Estimated by a model fitted to DFT

compound & symmetry & system & theory & result \\
\hline
monoclinic HfO2 & P21/c & Cu on the Hf site next to a V_Hf vacancy & ML-predicted HSE06 & neutral complex dissociation energy 1.24 eV \\
4H-SiC & - & interstitial Be next to interstitial H & surrogate HSE06 & defect-pair binding energy for Be_i(0) + H_i(-1) → Be_i–H_i(-1) 0.57 eV \\
wurtzite AlN & P63mc & As in place of one N atom next to Ca replacing an Al atom & ML-HSE06 & binding energy for As_N(+2) + Ca_Al(0) → As_N–Ca_Al(+2) 1.99 eV \\
α-Al2O3 & - & 1NN complex of a single Br atom replacing O with a vacancy left by a missing Al atom & ML-predicted HSE06 & stabilization energy of the pair in Br_O(+1) + v_Al(-2) → Br_O–v_Al(-1) 3.3 eV \\
bulk hexagonal BN & - & first-neighbour pair formed by S on the N sublattice and interstitial Li & surrogate HSE06 & reaction energy gain for S_N(+1) + Li_i(+1) → S_N–Li_i(+2) -1.22 eV \\
alpha-Ge & - & H at a site normally held by Ge and In at a site normally held by Ge side by side & ML-estimated HSE06 & binding energy (positive if they attract) (Fermi level at the valence band's top) 0.25 eV \\
silicon & - & Be on Si's site next to Sb on Si's site & surrogate HSE06 & binding energy for all-neutral constituents 2.28 eV \\
Hf0.5Zr0.5O2 in hafnia's polar orthorhombic form, with Hf and Zr in alternate (001) planes & - & In on Zr's site next to P on O's site & surrogate HSE06 & E_B (neutral) 2.73 eV \\